{"formula": "amorphous SiO2-SrO-Sc2O3 (molar ratio 56.7:40.2:3.1)", "xc": "ML-DFT-HSE06", "remark": "a learned potential made the glass", "estimated bandgap with tail states [eV]": 5.46}